Properties predicted by machine learning for real and hypothetical materials

compound & space group & method & lattice vibrational free energy at 600 K [meV atom⁻¹] \\
\hline
LiSnCl3 & P-1 & ML-r2SCAN+U+rVV10 & -180 \\